Estimated by a model fitted to DFT

compound & theory & interfacial work of separation [J/m^2] \\
\hline
BaNbO3 (100)/Co2AlSi2 (0001) stack & surrogate r²SCAN+rVV10 & 2 \\
ThIr5 (11-21)/HoTl (111) stack & surrogate r²SCAN+rVV10 & 3.9 \\